Learned estimates of DFT results for possibly hypothetical materials:

amorphous Ti43B33Si24 oxide by ML-r2SCAN+rVV10 (remark: a learned potential made the glass) => per-atom formation energy -2.9 eV per atom
ZnMn2S3 (space group Cmc21) by ML-DFT-r2SCAN => estimated E_g 2.5 eV
strontium scandate (space group C2/c) by ML-DFT-HSE06 => estimated E_g 5.6 eV
titanium nitride (100)/monolayer gallium selenide junction by ML-r2SCAN+rVV10 with HSE06 band edges (remark: this method failed a lab check) => barrier height Φ_Bn 0.3 eV
MgAlON (space group P4/nmm) by ML-DFT-r2SCAN => shear modulus of elasticity 91 GPa
Pt3Sn (111)/ZrO2-terminated barium zirconate (001) (cubic perovskite type) by ML-r2SCAN+rVV10 with HSE06 band edges => barrier height Φ_Bn 2.3 eV
Mg–Fe–Zr–B metallic glass (50 at.% Mg, 16 at.% Fe, 4 at.% Zr and 30 at.% B) by ML-DFT-r2SCAN (remark: a learned potential made the glass) => per-atom formation energy 0.0 eV per atom
gold (001)/calcium titanate (100) (orthorhombic perovskite type) by ML-r2SCAN+rVV10 with HSE06 band edges => barrier height Φ_Bn 0.6 eV
Ca3BiN (space group Pm-3m), Ti on Bi's site by ML-DFT-HSE06 (remark: further charges may be stable) => (+/0) charge transition level above the VBM 0.3 eV
HgRh2Se4 (space group Fd-3m), vanadium on the Hg site by ML-r2SCAN with HSE06 band edges (remark: further charges may be stable) => (+/0) charge transition level above the VBM 0.7 eV
Fm-3m Al(111) on Fd-3m ZnCr2O4(100) by ML-r2SCAN+rVV10 with HSE06 band edges (remark: this method failed a lab check) => barrier height Φ_Bn 1.9 eV
tin diselenide (space group Ibam), (0 1 0) facet by ML-r2SCAN+rVV10 => surface formation energy 0.1 J/m^2
R-3c Ga2O3(0001) on Fm-3m SrF2(110) by ML-r2SCAN+rVV10 with HSE06 band edges => valence band offset of the film with respect to the substrate 2.2 eV
Zn3Be2S5 (space group C2), (3 0 -1) facet by ML-DFT-r2SCAN => ionization potential (IP) 6.5 eV
MnCr3In6F19 (space group I-4) by ML-r2SCAN+U and HSE06 => static dielectric constant κ 23
a-Si-Al-La-B-O-N (cation ratio Si:Al:La:B = 54:26:14:6, N/(N+O) = 0.25) by ML-r2SCAN+rVV10 (remark: a learned potential made the glass) => Young modulus 107 GPa
Tl2Rh2US6 (space group C2/m), Tl migration by the vacancy mechanism, charge: 2, path: the easiest by ML-r2SCAN+rVV10 on a learned potential's paths => migration energy ΔE_m 0.7 eV
SrCa2Ir (space group Pnma), (1 0 1) facet by ML-DFT (LDA) => vacuum work function 2.7 eV
BiCo2GaS6 (space group P21/m), neutral missing S atom (v_S), S-rich by ML-r2SCAN+rVV10 => defect formation energy 1.6 eV
cubic calcium telluride (100)/rhombohedral lanthanum aluminate (0001), coincidence cell 3 by ML-r2SCAN+rVV10 (remark: this method failed a lab check) => work of separation W_sep 0.7 J/m^2
P63mc BeO(11-20) on P2/c Lu2WO6(001) by ML-r2SCAN+rVV10 (remark: this method failed a lab check) => work of separation W_sep 1.9 J/m^2
orthorhombic lead zirconate, pair of Pb_Zr and Zr_Pb antisite defects, charge: 0 by ML-DFT-r2SCAN => E_f (close antisite pair) 2.4 eV
Mg3WO6 (space group R-3) by ML-DFT-r2SCAN => electron effective mass 3 m₀
SrMnAlF7 (space group C2/c), (310) surface by ML-r2SCAN+U => ionization potential (IP) 6.5 eV